Output of a DFT surrogate for possibly hypothetical materials (not calculations)

Task: estimate the ML-r2SCAN meta-GGA result for Sr2HfNbO6 in C2/m.
Answer: rms Fermi velocity 4.39 ×10⁵ m/s

Task: estimate the ML-r2SCAN meta-GGA result for LaIr$_2$RuB in P4/mmm.
Answer: rms Fermi velocity 5.45 ×10⁵ m/s

Q: What does ML-r2SCAN meta-GGA give for La$_2$CaPd$_2$Zn in Ibam?
A: The rms Fermi velocity is 3.34 ×10⁵ m/s.

Task: estimate the ML-r2SCAN meta-GGA result for Y$_3$Zn$_2$In$_3$ in P3m1.
Answer: rms Fermi velocity 4.20 ×10⁵ m/s

Q: What does ML-r2SCAN meta-GGA give for Sc$_3$Ni$_2$In$_3$ in P-62m?
A: The rms Fermi velocity is 4.39 ×10⁵ m/s.

Task: estimate the ML-r2SCAN meta-GGA result for LaMg2SiAg35Rh in P-6m2.
Answer: rms Fermi velocity 6.53 ×10⁵ m/s

Q: What does ML-r2SCAN meta-GGA give for MgAu4Zn2Al in R-3m?
A: The rms Fermi velocity is 13.8 ×10⁵ m/s.

Task: estimate the ML-r2SCAN meta-GGA result for Fe$_8$Rh in I4/mmm.
Answer: rms Fermi velocity 4.73 ×10⁵ m/s

Task: estimate the ML-r2SCAN meta-GGA result for MgCo$_2$IrB in P4/mmm.
Answer: rms Fermi velocity 3.23 ×10⁵ m/s

Q: What does ML-r2SCAN meta-GGA give for Hf$_2$V$_2$Al$_3$ in P6/mmm?
A: The rms Fermi velocity is 2.76 ×10⁵ m/s.

Task: estimate the ML-r2SCAN meta-GGA result for Ba$_2$SrLa$_6$Mg$_3$ in P4mm.
Answer: rms Fermi velocity 2.47 ×10⁵ m/s

Task: estimate the ML-r2SCAN meta-GGA result for YPd$_2$In in P2$_1$/m.
Answer: rms Fermi velocity 5.79 ×10⁵ m/s

Task: estimate the ML-r2SCAN meta-GGA result for NbPdAs$_8$ in P-31c.
Answer: rms Fermi velocity 3.92 ×10⁵ m/s

Task: estimate the ML-r2SCAN meta-GGA result for In$_6$IrPd$_{15}$ in P2$_1$/c.
Answer: rms Fermi velocity 3.78 ×10⁵ m/s

Q: What does ML-r2SCAN meta-GGA give for Nb$_4$ZrIr$_3$ in Pmmm?
A: The rms Fermi velocity is 4.62 ×10⁵ m/s.

Q: What does ML-r2SCAN meta-GGA give for Sc4RhGa2Cu in R-3m?
A: The rms Fermi velocity is 4.41 ×10⁵ m/s.